Surrogate-model predictions

DyH₂ (110) [Fm3̄m] deposited on Ni₂Ge (100) [Pnma] was studied in estimated r2SCAN+rVV10, where its ideal work of separation (W_sep) equals 2.21 J m⁻².